- wolframite InNbO₄(010)/cubic Si(110) heterojunction, coincidence cell 3: ML-r²SCAN+rVV10 with HSE06 band edges band offset VBM(InNbO₄) − VBM(Si) -3.42 eV
- ε-ZnO₂H₂(001)/cubic CaO(100) heterojunction: ML-r²SCAN+rVV10 with HSE06 band edges band offset VBM(ZnO₂H₂) − VBM(CaO) -1.00 eV
- perovskite GdGaO₃(110)/tetragonal Ba₂ZrO₄(001) heterojunction: ML-r²SCAN+rVV10 with HSE06 band edges (remark: 4f levels left out) band offset VBM(GdGaO₃) − VBM(Ba₂ZrO₄) -1.02 eV
- cubic PtP₂(100)/tetragonal AgLaOS(102) heterojunction: ML-r²SCAN+rVV10 with HSE06 band edges band offset VBM(PtP₂) − VBM(AgLaOS) 0.60 eV
- cubic Si(110)/orthorhombic LaFeO₃(100) heterojunction: ML-r²SCAN+rVV10 with HSE06 band edges band offset VBM(Si) − VBM(LaFeO₃) 2.48 eV
- P42/mnm ZnF2(110) on P42/nmc HfO2(101): ML-r²SCAN+rVV10 with HSE06 band edges band offset VBM(ZnF₂) − VBM(HfO₂) -1.23 eV
- cubic LiCl(100)/grossite CaAl₄O₇(100) heterojunction: ML-r²SCAN+rVV10 with HSE06 band edges band offset VBM(LiCl) − VBM(CaAl₄O₇) -0.10 eV
- tetragonal WO₃(001)/tetragonal CuGaSe₂(110) heterojunction: ML-r²SCAN+rVV10 with HSE06 band edges band offset VBM(WO₃) − VBM(CuGaSe₂) -2.11 eV
- rock-salt LiF(100)/rhombohedral NiCl₂(0001) heterojunction: ML-r²SCAN+rVV10 with HSE06 band edges band offset VBM(LiF) − VBM(NiCl₂) -1.27 eV
- tetragonal PrOCl(001)/orthorhombic Ca₂SiO₄(100) heterojunction: ML-r²SCAN+rVV10 with HSE06 band edges (remark: 4f levels left out) band offset VBM(PrOCl) − VBM(Ca₂SiO₄) -1.81 eV
- half-Heusler YNiSb(110)/cubic Gd₃Ga₅O₁₂(110) heterojunction: ML-r²SCAN+rVV10 with HSE06 band edges (remark: 4f levels left out) band offset VBM(YNiSb) − VBM(Gd₃Ga₅O₁₂) 3.92 eV
- Pm-3m KZnF3(100) on I41/a CaZnF4(101): ML-r²SCAN+rVV10 with HSE06 band edges band offset VBM(KZnF₃) − VBM(CaZnF₄) 1.07 eV
- Immm LiC(101) on C2/m AlNbO4(001): ML-r²SCAN+rVV10 with HSE06 band edges band offset VBM(LiC) − VBM(AlNbO₄) 1.21 eV
- Pnma MgB4(101) on I-42d CuAlSe2(110): ML-r²SCAN+rVV10 with HSE06 band edges band offset VBM(MgB₄) − VBM(CuAlSe₂) 1.39 eV
- cubic ScPtSb(100)/tetragonal KGa₃(112) heterojunction: ML-r²SCAN+rVV10 with HSE06 band edges band offset VBM(ScPtSb) − VBM(KGa₃) 0.35 eV
- cubic ZnS(110)/tetragonal XeF₂(110) heterojunction, coincidence cell 3: ML-r²SCAN+rVV10 with HSE06 band edges band offset VBM(ZnS) − VBM(XeF₂) 1.69 eV